Machine-learning estimates, not calculations

formula & space group & case & functional & remark & result \\
\hline
In2O3 & Ia-3 & N migration by the vacancy mechanism, bixbyite, on O's site, paired with a vacancy of O, charge +3 & surrogate DFT (r2SCAN) & - & migration barrier 1.52 eV \\
Si2N2O & Cmc21 & I on O's site next to N on O's site & surrogate hybrid DFT (HSE06) & shallow levels aren't counted & (2+/+) double donor level below the conduction band 6.16 eV \\
4H-silicon carbide & - & Se–Ge complex (Se(Si)–Ge(Si)) & ML-hybrid DFT (HSE06) & - & pair binding energy (positive = bound) for neutral defects 0 eV \\
zinc-blende ZnSe & F-43m & Lu on Zn's site next to W on Zn's site & ML-hybrid DFT (HSE06) & - & pair binding energy (positive = bound) for Lu(Zn)^{•} + W(Zn)^{×} → (Lu(Zn)-W(Zn))^{•} 0.19 eV \\
zinc-blende indium(III) phosphide & F-43m & N–Li complex (N(P)–Li(In)) & ML-hybrid DFT (HSE06) & shallow levels aren't counted & acceptor ionization energy (0/-) 0.19 eV \\
wurtzite gallium(III) nitride & P63mc & Y–C complex (Y(Ga)–C(N)) & surrogate hybrid DFT (HSE06) & shallow levels aren't counted & (3+/0) transition level above the valence band 0.31 eV \\
monoclinic hafnia & - & F–Nb complex (F(i)–Nb(Hf)) & estimated hybrid DFT (HSE06) & shallow levels aren't counted & (+/0) donor level above the valence band 0.9 eV \\
2H-tungsten disulphide & P63/mmc & Sc–Nb complex (Sc(W)–Nb(W)) & ML-estimated hybrid DFT (HSE06) & - & pair binding energy (positive = bound) for Nb(W)′ + Sc(W)′ → (Nb(W)-Sc(W))′′ -0.61 eV \\
cubic diamond (carbon) & - & K–As complex (K(i)–As(C)) & ML-hybrid DFT (HSE06) & - & pair binding energy (positive = bound) for neutral defects 1.38 eV \\
rock-salt magnesia & - & migration of the Te(O)–v(O) pair, 2+ charge state & ML-estimated hybrid DFT (HSE06) & - & migration barrier 3.25 eV \\
alpha-quartz silicon dioxide & - & Li–Li complex (Li(i)–Li(i)) & surrogate hybrid DFT (HSE06) & shallow levels aren't counted & (2+/0) transition level above the valence band 4.97 eV \\
β-Si3N4 & P63/m & C on Si's site next to interstitial K & ML-predicted hybrid DFT (HSE06) & - & pair binding energy (positive = bound) for C(Si)^{×} + K(i)^{•} → (C(Si)-K(i))^{•} 0.77 eV \\
monoclinic HZO & Pc & Zn–Lu complex (Zn(Hf)–Lu(Zr)), ordered alloy & ML-predicted hybrid DFT (HSE06) & shallow levels aren't counted & (+/0) donor level above the valence band 0.64 eV \\
ZrO2 & P21/c & Re migration by the vacancy mechanism, monoclinic, on Zr's site, paired with a vacancy of Zr, charge -1 & ML-DFT (r2SCAN) & - & migration barrier 3.35 eV \\
tetragonal hafnium orthosilicate & I41/amd & vacancy–Zn complex (v(O)–Zn(Si)) & ML-predicted hybrid DFT (HSE06) & shallow levels aren't counted & (0/2-) transition level above the valence band 4.44 eV \\
wurtzite aluminum nitride & P63mc & Sc–Mn complex (Sc(Al)–Mn(Al)) & ML-hybrid DFT (HSE06) & - & pair binding energy (positive = bound) for Mn(Al)^{×} + Sc(Al)^{×} → (Mn(Al)-Sc(Al))^{×} 0.12 eV \\
theta-aluminum oxide & - & Mn–Mg complex (Mn(i)–Mg(Al)) & estimated hybrid DFT (HSE06) & shallow levels aren't counted & acceptor ionization energy (0/-) 4.92 eV \\
alpha-germanium & - & Li–Zr complex (Li(i)–Zr(Ge)) & ML-estimated hybrid DFT (HSE06) & - & pair binding energy (positive = bound) for neutral defects 0.13 eV \\
zinc-blende aluminum arsenide & - & diffusion of interstitial Ga, 1+ charge state & surrogate DFT (r2SCAN) & - & migration barrier 1.16 eV \\
diamond cubic Si & Fd-3m & Zn on Si's site next to interstitial Fe & ML-predicted hybrid DFT (HSE06) & - & pair binding energy (positive = bound) for neutral defects 1.72 eV \\
beta-gallium(III) oxide & C2/m & O–Te complex (O(i)–Te(O)) & estimated hybrid DFT (HSE06) & shallow levels aren't counted & (4+/3+) transition level above the valence band 0.91 eV \\
monoclinic IGZO & P2/m & Nb–Hf complex (Nb(Ga)–Hf(In)), ordered alloy & ML-hybrid DFT (HSE06) & - & pair binding energy (positive = bound) for Hf(In)^{•} + Nb(Ga)^{••} → (Hf(In)-Nb(Ga))^{•••} -0.32 eV \\
zinc-blende boron arsenide & - & diffusion of interstitial vanadium, 3+ charge state & ML-estimated hybrid DFT (HSE06) & - & migration barrier 2.5 eV \\
fluorite calcium fluoride & - & Cu–Si complex (Cu(i)–Si(Ca)) & ML-estimated hybrid DFT (HSE06) & - & pair binding energy (positive = bound) for neutral defects 2.17 eV \\